ML-r²SCAN predicts that Ca3Pd2PtW3O18 (P-31c) (remark: without LO-TO splitting) has a top zone-centre optical mode of 814 cm^-1.

ML-r2SCAN with HSE06 band edges gives the Co_Mg defect in trigonal MgZn₄S₅ (P3m1, #156) (remark: further charges may be stable) a (1-/0) level relative to the valence band maximum of 2.95 eV.

ML-r2SCAN+rVV10 with HSE06 band edges predicts that single-layer phosphorene contacted by Ti₂CCl₂ (remark: this method failed a lab check) has a Schottky barrier Φ_n of 0.81 eV.

ML-DD-RSH-CAM predicts that the V_N defect in hexagonal molybdenum dinitride (P6₃/mmc, #194) (remark: further charges may be stable) has a (1-/0) level relative to the valence band maximum of 0.59 eV.

ML-r²SCAN gives hexagonal Na₂Hf₆B₄RuW(0001) (P6₃/mmc, #194) a work function of 2.77 eV.

ML-HSE06 predicts that the V_P defect in monoclinic Zn₂Sn₂As₃P (C2, #5) (remark: further charges may be stable) has a (0/1+) level relative to the valence band maximum of 0.42 eV.

ML-r²SCAN predicts that a neutral C vacancy in Ta2VC3 (P-3m1) (C-rich) has an E_form of 0.15 eV.

ML-HSE06 gives orthorhombic Sb₃As₂P (Cmm2, #35) a predicted E_gap of 0.00 eV.

ML-r2SCAN+rVV10 predicts that trigonal Li₂SnS₂(01-13) (P-3m1, #164) (from the bulk band edges) has an ionization potential of 4.22 eV.

an ML model of the study of a defect (r2SCAN, against HSE06's band edges) predicts that the Cuᵢ defect in orthorhombic BeWN₂ (Pnnm, #58) (remark: further charges may be stable) has a defect formation energy for a midgap Fermi level, minimized over the allowed atomic chemical potentials of 6.65 eV.

ML-r2SCAN+rVV10 predicts that orthorhombic Y₇BiP₅ (Cmcm, #63) has a plasma frequency ω_p of 2.15 eV.

ML-r²SCAN gives cubic NiRhGe(3 1 1) (F-43m, #216) a work function of 4.67 eV.